crystal & symmetry & method & Fröhlich α (electrons) \\
\hline
MgCdSe$_{2}$ & Cm, no. 8 & ML-r2SCAN & 0.62 \\